1. NaLa4O6F (C2, monoclinic): ML-r2SCAN phonon contribution to the static permittivity 18
2. NiNS (P2_1/c, monoclinic): ML-r2SCAN+rVV10 mean imaginary part of the interband dielectric function from 800 to 2500 nm 17
3. Hf8AlAg2Sb (I4, tetragonal): ML-r2SCAN reflectance at a wavelength of 633 nm 53 %
4. Fm-3m CaF2 (111)/Pm-3m BaSnO3 (100) interface: ML-r2SCAN+rVV10 with HSE06 band edges conduction-band edge of the film above that of the substrate 4.2 eV